To the reader: each result here is what a machine-learned model estimates the named functional would give, not a calculation or measurement. Some random noise has been added.

In the ML-r²SCAN description of an extra Ti atom between lattice sites at the plane of contact between Zr5Si3 and Si(111) (remark: an idealized interface), the segregation energy per dopant atom is -1.8 eV.
Applied to substitutional P on the Si site sitting between the Ti3Rh5 (relaxed from COD 1523696) film and the Si(111) surface (remark: an idealized interface), ML-r²SCAN gives the best-site segregation energy as about -0.5 eV.
The ML-r²SCAN data give the dopant segregation energy (positive if the dopant prefers the semiconductor interior to every interface site) for an extra B atom between lattice sites at the buried interface of PtSi-covered Ge(111) (remark: an idealized interface) as -2.5 eV.
Going by ML-r²SCAN, the segregation energy (negative when the best interface site is more stable than a site inside the semiconductor) for one Fe atom in an interstitial position sitting between the VRh3 film and the Si(111) surface (remark: an idealized interface) should be -1.71 eV.
